{"formula": "Br12 Rb4 Sb1 Tl1", "sg": "No. 141", "xc": "ML-r2SCAN + spin-orbit coupling", "valence-band spin-splitting coefficient α [eV Å]": 0.0000}
{"formula": "Ag1 Cr1 S3 Sn1", "sg": "No. 63", "xc": "ML-r2SCAN", "cohesive energy including spin-orbit coupling [eV/atom]": 3.64}
{"formula": "Cl1 Ir1 Se1", "sg": "No. 156", "xc": "ML-r2SCAN+rVV10 shifted to the HSE06 gap", "predicted E_onset − Eg [eV]": 0.291}
{"formula": "Cu2 Mn1 Pd8", "sg": "No. 12", "xc": "ML-r2SCAN", "density of states at the Fermi level [per eV per atom]": 0.81}
{"formula": "Bi2 Ge1 S3 Y6", "sg": "No. 12", "xc": "ML-r2SCAN", "product of resistivity and electron mean free path along the most favourable axis [×10⁻¹⁶ Ω m²]": 23.0}
{"formula": "Ba8 Cr3 O16 Sn1", "sg": "No. 97", "xc": "ML-r2SCAN+U", "hole density-of-states effective mass [m0]": 7.9}
{"formula": "Cs1 Ga1 Se3", "sg": "No. 14", "xc": "ML-r2SCAN", "electronic polarizability αe [Å³ per formula unit]": 22.2}
{"formula": "Sc2 Si6 Y1", "sg": "No. 12", "xc": "ML-r2SCAN", "reflectivity at 550 nm [%]": 54.9}
{"formula": "Co1 Cu1 Fe2 Ir2 Pt2", "sg": "No. 115", "xc": "ML-r2SCAN", "spin polarization of the density of states at the Fermi level [%]": -25}
{"formula": "Ga8As7P", "sg": "F-43m", "xc": "ML-r2SCAN", "F_vib(600 K) [meV/atom]": -140}
{"formula": "KV(CO3)2", "sg": "P-1", "xc": "ML-r2SCAN+U shifted to the HSE06 gap", "ideal PCE at 0.5 μm absorber thickness (direct transitions only) [%]": 1.2}
{"formula": "ZnGa2Sn", "sg": "P4/mmm", "xc": "ML-r2SCAN", "lightness (L*)": 96.8}
{"formula": "Gd4N2S3", "sg": "C2/c", "case": "interstitial S, in the growth that favours it most", "xc": "ML-r2SCAN+rVV10 with HSE06 band edges", "remark": "further charges may be stable", "defect formation energy of the +1 charge state for EF at the valence band edge [eV]": 2.33}
{"formula": "C1 Cu1 Ge1 Mg1 Mn1", "sg": "No. 12", "xc": "ML-r2SCAN", "saturation magnetic polarisation Js [T]": 0.000}
{"formula": "amorphous P41Hf31Al28 oxide", "xc": "ML-r2SCAN with HSE06's shift", "remark": "a learned potential made the glass; this method failed a lab check", "n at 633 nm": 1.688}
{"formula": "Al1 Ce1 Ge4 Si2 V5", "sg": "No. 69", "xc": "ML-r2SCAN", "ε2 at 5 eV excluding the intraband (Drude) term": 14.6}